monolayer PdSe2 on Cu(110); ML-r2SCAN+rVV10 with HSE06 band edges (remark: this method failed a lab check); n-type Schottky barrier height: 0.87 eV
1L ZrS2 in contact with VN (100); ML-r2SCAN+rVV10 with HSE06 band edges (remark: this method failed a lab check); n-type Schottky barrier height: 0.31 eV
1L MoSe2 in contact with NiTe2; ML-r2SCAN+rVV10 with HSE06 band edges (remark: this method failed a lab check); n-type Schottky barrier height: 0.80 eV
1L MoTe2 in contact with PdTe2; ML-r2SCAN+rVV10 with HSE06 band edges (remark: this method failed a lab check); n-type Schottky barrier height: 0.84 eV
monolayer PdSe2 on CuZn(110); ML-r2SCAN+rVV10 with HSE06 band edges (remark: this method failed a lab check); n-type Schottky barrier height: 0.94 eV
1L Sb2Te3 in contact with W (100); ML-r2SCAN+rVV10 with HSE06 band edges (remark: this method failed a lab check); n-type Schottky barrier height: -0.09 eV
1L HfSe2 in contact with Ni (111); ML-r2SCAN+rVV10 with HSE06 band edges (remark: this method failed a lab check); n-type Schottky barrier height: 0.23 eV
1L Bi2Te3 in contact with Co (10-10); ML-r2SCAN+rVV10 with HSE06 band edges (remark: this method failed a lab check); n-type Schottky barrier height: -0.70 eV
1L MoSSe (S side down) in contact with Td-MoTe2; ML-r2SCAN+rVV10 with HSE06 band edges (remark: this method failed a lab check); n-type Schottky barrier height: 0.42 eV
1L h-BN in contact with Nb2CS2; ML-r2SCAN+rVV10 with HSE06 band edges (remark: this method failed a lab check); n-type Schottky barrier height: 3.98 eV
1L α-In2Se3 (octahedral In down) in contact with Ni (111); ML-r2SCAN+rVV10 with HSE06 band edges (remark: this method failed a lab check); n-type Schottky barrier height: -0.32 eV
1L SnO in contact with TiTe2; ML-r2SCAN+rVV10 with HSE06 band edges (remark: this method failed a lab check); n-type Schottky barrier height: 2.67 eV
1L SnSe2 in contact with Au (100); ML-r2SCAN+rVV10 with HSE06 band edges (remark: this method failed a lab check); n-type Schottky barrier height: 0.03 eV
monolayer HfSe2 on Ir(111); ML-r2SCAN+rVV10 with HSE06 band edges (remark: this method failed a lab check); n-type Schottky barrier height: 0.43 eV
1L SnSe2 in contact with AuIn2 (111); ML-r2SCAN+rVV10 with HSE06 band edges (remark: this method failed a lab check); n-type Schottky barrier height: 0.04 eV
1L BiOBr in contact with Ti2CCl2; ML-r2SCAN+rVV10 with HSE06 band edges (remark: this method failed a lab check); n-type Schottky barrier height: -0.09 eV
1L MoSSe (S side down) in contact with Sn (100); ML-r2SCAN+rVV10 with HSE06 band edges (remark: this method failed a lab check); n-type Schottky barrier height: 0.35 eV
1L α-In2Se3 (tetrahedral In down) in contact with ZrN (100); ML-r2SCAN+rVV10 with HSE06 band edges (remark: this method failed a lab check); n-type Schottky barrier height: -0.02 eV
1L PdS2 in contact with TiTe2; ML-r2SCAN+rVV10 with HSE06 band edges (remark: this method failed a lab check); n-type Schottky barrier height: 0.97 eV
1L α-In2Se3 (tetrahedral In down) in contact with Ir (100); ML-r2SCAN+rVV10 with HSE06 band edges (remark: this method failed a lab check); n-type Schottky barrier height: 0.12 eV
1L ZrSe2 in contact with Ag (111); ML-r2SCAN+rVV10 with HSE06 band edges (remark: this method failed a lab check); n-type Schottky barrier height: 0.21 eV
1L SnSe2 in contact with Al (111); ML-r2SCAN+rVV10 with HSE06 band edges (remark: this method failed a lab check); n-type Schottky barrier height: 0.43 eV
1L WSi2N4 in contact with TiSe2; ML-r2SCAN+rVV10 with HSE06 band edges (remark: this method failed a lab check); n-type Schottky barrier height: 2.32 eV
1L HfS2 in contact with HfN (100); ML-r2SCAN+rVV10 with HSE06 band edges (remark: this method failed a lab check); n-type Schottky barrier height: 0.22 eV
1L phosphorene in contact with Zn (0001); ML-r2SCAN+rVV10 with HSE06 band edges (remark: this method failed a lab check); n-type Schottky barrier height: 0.35 eV
1L ZrS3 in contact with Pt3Sn (111); ML-r2SCAN+rVV10 with HSE06 band edges (remark: this method failed a lab check); n-type Schottky barrier height: 0.22 eV
monolayer WS2 on VS2; ML-r2SCAN+rVV10 with HSE06 band edges (remark: this method failed a lab check); n-type Schottky barrier height: 1.66 eV
1L Bi2Se3 in contact with Td-WTe2; ML-r2SCAN+rVV10 with HSE06 band edges (remark: this method failed a lab check); n-type Schottky barrier height: -0.51 eV
1L SnO in contact with Sb (0001); ML-r2SCAN+rVV10 with HSE06 band edges (remark: this method failed a lab check); n-type Schottky barrier height: 1.86 eV
1L SnSe2 in contact with Cu3Au (111); ML-r2SCAN+rVV10 with HSE06 band edges (remark: this method failed a lab check); n-type Schottky barrier height: 0.00 eV
monolayer SnS on Nb2CS2; ML-r2SCAN+rVV10 with HSE06 band edges (remark: this method failed a lab check); n-type Schottky barrier height: 1.90 eV
1L MoTe2 in contact with TiSe2; ML-r2SCAN+rVV10 with HSE06 band edges (remark: this method failed a lab check); n-type Schottky barrier height: 1.38 eV